According to ML-r²SCAN with HSE06 band edges, the point defect V_O in trigonal SrSi4O9 [P321, No. 150] (remark: further charges may be stable) has a transition level above valence band (0/-1) of 5.98 eV.
According to ML-DD-RSH-CAM, interstitial H in CaSb2O6 [P-31m] (remark: further charges may be stable) has a transition level above valence band (0/-1) of 6.39 eV.
At the ML-r²SCAN with HSE06 band edges level, the point defect Cu_Hf in monoclinic HfCuY2O6 [P21/c, No. 14] (remark: further charges may be stable) shows a transition level above valence band (0/-1) of 1.30 eV.
At the ML-HSE level, the point defect Nb_Ag in orthorhombic NbAgK2S4 [Fddd, No. 70] (remark: further charges may be stable) shows a transition level above valence band (0/-1) of 2.94 eV.
According to ML-r²SCAN with HSE06 band edges, the point defect N_O in monoclinic Hf3O3N2 [Cm, No. 8] (remark: further charges may be stable) has a transition level above valence band (0/-1) of 0.69 eV.
At the ML-r²SCAN with HSE06 band edges level, Sb on O's site in LaNbO4 [C2/c] (remark: further charges may be stable) shows a transition level above valence band (0/-1) of 3.29 eV.
According to ML-HSE, Ge on P's site in InAlP2 [R3m] (remark: further charges may be stable) has a transition level above valence band (0/-1) of 0.56 eV.
At the ML-HSE level, the point defect V_Ag in tetragonal GaAgSe2 [I-42d, No. 122] (remark: further charges may be stable) shows a transition level above valence band (0/-1) of 0.03 eV.
According to ML-HSE, the point defect Fe_Sr in monoclinic PdSrGeO5 [C2/c, No. 15] (remark: further charges may be stable) has a transition level above valence band (0/-1) of 1.73 eV.
According to ML-HSE, the point defect N_O in tetragonal Be2Na4K2O5 [P42/mnm, No. 136] (remark: further charges may be stable) has a transition level above valence band (0/-1) of 3.17 eV.
According to ML-DD-RSH-CAM, the point defect Cu_i in orthorhombic TiK2O3 [Cmcm, No. 63] (remark: further charges may be stable) has a transition level above valence band (0/-1) of 6.33 eV.
At the ML-HSE level, the point defect N_Se in orthorhombic FeSe2 [Pnnm, No. 58] (remark: further charges may be stable) shows a transition level above valence band (0/-1) of 1.01 eV.
At the ML-PBE0 level, the point defect O_i in orthorhombic TaTiKO5 [Pnma, No. 62] (remark: further charges may be stable) shows a transition level above valence band (0/-1) of 3.01 eV.
At the ML-HSE level, Cr on Zn's site in ZnCdTe2 [Pmn21] (remark: further charges may be stable) shows a transition level above valence band (0/-1) of 1.24 eV.
At the ML-HSE level, the point defect N_O in monoclinic Mg2Ge3O8 [C2/m, No. 12] (remark: further charges may be stable) shows a transition level above valence band (0/-1) of 2.36 eV.
At the ML-r²SCAN with HSE06 band edges level, the point defect F_i in monoclinic ThKF5 [C2/c, No. 15] (remark: further charges may be stable) shows a transition level above valence band (0/-1) of 2.20 eV.
According to ML-DD-RSH-CAM, the point defect Ga_Ge in orthorhombic Ru2Ge3 [Pbcn, No. 60] (remark: further charges may be stable) has a transition level above valence band (0/-1) of 0.00 eV.
At the ML-HSE level, the point defect F_Se in cubic MgSe2 [Pa-3, No. 205] (remark: further charges may be stable) shows a transition level above valence band (0/-1) of 0.83 eV.
According to ML-HSE, interstitial Ag in AgSiBO4 [I-4] (remark: further charges may be stable) has a transition level above valence band (0/-1) of 3.98 eV.
According to ML-HSE, Sc on Ge's site in GeC [P63mc] (remark: further charges may be stable) has a transition level above valence band (0/-1) of 0.30 eV.
According to ML-HSE, the point defect S_P in cubic InP [F-43m, No. 216] (remark: further charges may be stable) has a transition level above valence band (0/-1) of 1.72 eV.
According to ML-r²SCAN with HSE06 band edges, the point defect Mg_Al in AlSb (remark: further charges may be stable) has a transition level above valence band (0/-1) of 0.05 eV.
According to ML-r²SCAN+rVV10 with HSE06 band edges, the point defect Si_Al in tetragonal SnAlCuSe4 [I-4, No. 82] (remark: further charges may be stable) has a transition level above valence band (0/-1) of 1.56 eV.
At the ML-HSE level, the point defect P_i in monoclinic ordered Ca3As1.5P0.5 [P21/c, No. 14] (remark: further charges may be stable) shows a transition level above valence band (0/-1) of 0.95 eV.